## largely disordered MoSr on amorphous Al2O3
ML-DFT-r2SCAN results
remark: a learned potential made the glass
rigid work of separation: 3.0 J/m²

## amorphous HfSiO4 with a W3Ti overlayer
ML-DFT-r2SCAN results
remark: a learned potential made the glass
rigid work of separation: 2.3 J/m²

## largely disordered PtTa on amorphous HfSiO4 with 4.5 O/nm² between them
ML-DFT-r2SCAN results
remark: a learned potential made the glass
rigid work of separation: 1.9 J/m²

## Tl3La on amorphous SiO2
ML-DFT-r2SCAN results
remark: a learned potential made the glass
rigid work of separation: 0.8 J/m²

## amorphous HfSiO4 with a largely disordered RuW overlayer, with 7 interfacial O atoms per nm²
ML-DFT-r2SCAN results
remark: a learned potential made the glass
rigid work of separation: 1.3 J/m²

## largely disordered IrHf on amorphous HfO2 with 4.5 O/nm² between them
ML-DFT-r2SCAN results
remark: a learned potential made the glass
rigid work of separation: 4.2 J/m²

## amorphous SiO2 with an AgRu overlayer
ML-DFT-r2SCAN results
remark: a learned potential made the glass
rigid work of separation: 0.2 J/m²

## Pb3Pt on amorphous ZrO2 with 7 O/nm² between them
ML-DFT-r2SCAN results
remark: a learned potential made the glass
rigid work of separation: 2.5 J/m²